Surrogate-model predictions for known or invented materials

a-SiLaTiON (29.5 at.% Si, 5.8 at.% La, 1.1 at.% Ti, 50.9 at.% O and 12.7 at.% N) was studied in ML-r2SCAN (remark: a learned potential made the glass), where its predicted bandgap with tail states equals 2.90 eV.